Surrogate-model predictions

Crystal; Space group; Case; Method; Result
diamond cubic elemental silicon; -; Bi-Cr pair (Bi_Si–Cr_i); ML-estimated DFT-HSE06; binding energy of the complex for EF = Ev + Eg/2 (positive if bound) -0.27 eV
zinc blende indium monophosphide; F-43m, cubic; Be-Ge pair (Be_In–Ge_In); estimated DFT-HSE06; binding energy of the complex for p-type limit, EF = Ev (positive if bound) 0.23 eV
4H-carborundum; -; Ba-S pair (Ba_C–S_C); ML-estimated DFT-HSE06; binding energy of the complex for Ba_C^2- + S_C^+ → (Ba_C–S_C)^- (positive if bound) 1.16 eV
baddeleyite-type hafnium dioxide; -; Be-Nb pair (Be_Hf–Nb_Hf); ML-predicted DFT-HSE06; binding energy of the complex for Be_Hf^2- + Nb_Hf^0 → (Be_Hf–Nb_Hf)^2- (positive if bound) 0.22 eV
baddeleyite (zirconium oxide); -; Nb-S pair (Nb_Zr–S_O); ML-predicted DFT-HSE06; binding energy of the complex for neutral pair from neutral constituents (positive if bound) 0.31 eV
wurtzite zinc monoxide; -; Y-Be pair (Y_Zn–Be_i); estimated DFT-HSE06; binding energy of the complex for EF = Ev + Eg/2 (positive if bound) -0.98 eV
wurtzite aluminium nitride; -; Co-H pair (Co_i–H_i); surrogate DFT-HSE06; binding energy of the complex for Co_i^+ + H_i^+ → (Co_i–H_i)^2+ (positive if bound) -0.14 eV
h-boron nitride; -; C-Ta pair (C_N–Ta_B); ML-predicted DFT-HSE06; binding energy of the complex for EF = Ev + Eg/2 (positive if bound) 2.69 eV